Estimates, from a fitted model

Columns: ML-estimated band gap [eV]; ML-estimated zero-frequency dielectric constant
Te₀.₂₄MoS₁.₇₆, 1.62 14
Ce1 O1 S1 Zn1, 1.99 18
CsSnCl2.79Br0.21, 2.62 27
C16H8Br2Cl2O2, 2.30 3.9
K1 Mg2 Sb3 Zn2, 0.69 18
Ge3 Rb2 Se8 Zn1, 2.27 9
SrSc2O4 (C2/c), 5.49 17
Ag1 In1 Te3 Zn1, 1.30 11
NaNdSiS4, 3.45 12
H1 Se2 Tm1, 2.32 12
KLaScAgSe4, 1.64 15
Eu2 Nb3 S18 Se5, 1.32 10
Ba₀.₀₂₇Sr₂.₆₇₃La₁.₂RuO₇.₃₁, 1.51 23
Cu2ZnSnS2As2, 1.08 15
Bi2Te3O12, 2.75 19
Br4 Co1 Mn1, 3.96 6.0
Rb1 S6 Sb1, 2.24 11
C2 K3 S11 Sb2 Sm1, 2.28 15
Cu₂Sn₀.₅₄Ge₀.₄₆S₃, 1.28 12
Ag1 Ga1 Mg2 Se4, 2.45 7.9
Be1 In2 Te4, 1.51 12
Ag1 Hf1 S4 Sc1, 1.71 19
GaAs0.89P0.11, 1.52 13
N2H8AsO3F, 5.76 5.0